ML estimates for possibly hypothetical materials (not first-principles results).

- Nb (110) on top of Mg (0001): ML-r2SCAN+rVV10 (remark: this method failed a lab check) work of separation W_sep 2.5 J/m²
- amorphous Cu43Si32P25: ML-r2SCAN (remark: a learned potential made the glass; the modulus is about 15% above a fully relaxed glass's) Young's modulus 85 GPa